Estimated by a model fitted to DFT

| formula | method | work of separation [J/m²] |
|---|---|---|
| Cmmm BiTi8O7(010) on P63/mmc Ta2AlC(0001) | estimated r2SCAN+rVV10 | 3.58 |